ML estimates

| Crystal | Space group | Theory | Result |
|---|---|---|---|
| Tl18Ni2PdSe8S4 | No. 164 | ML-r²SCAN | transverse sound speed 1.3 km/s |
| V12IrGe3 (vanadium iridium germanide) | No. 186 | ML-r²SCAN | density 7.9 g/cm³ |